At the ML-r2SCAN level, a dilute Co solute in W [Pm-3n] shows a heat of solution from its element of 0.76 eV.